ML-r2SCAN+rVV10 gives a neutral S vacancy in SrPtS2 in I41/amd (S-rich) a formation energy of 2.98 eV.

ML-r2SCAN+U gives the neutral point defect V<sub>O</sub> in trigonal FeNb<sub>2</sub>O<sub>6</sub> in P-31m, #162 (O-rich growth conditions) a formation energy of 5.64 eV.